Machine-learning estimates, not calculations

With surrogate r2SCAN+rVV10, we obtain for the tetragonal ZnGa2Te4(100)/cubic GaSb(100) interface a work of separation (WoS) of 0.65 J m-2.
Calculations on the tetragonal MoO2(100)/tetragonal Mn2Au(103) interface with surrogate r2SCAN+rVV10 yield a work of separation (WoS) of 1.8 J m-2.